Machine-learning estimates, not calculations

Within ML-predicted r2SCAN+rVV10, I4/mcm Ta₅Ge₃(110) covered by Fd3̄m MgCu₂(111) is found to have a work of separation W_sep of 3.48 J/m².

Within ML-predicted r2SCAN+rVV10, P3̄1c Ti₆O(101̄0) covered by Im3̄m V(110) is found to have a work of separation W_sep of 4.22 J/m².